4H-SiC covered by a-Si0.6Er0.4O1.8; ML-r2SCAN with hybrid band edges (remark: a learned potential made the glass; this method failed a lab check; 4f levels left out); electron barrier height 1.83 eV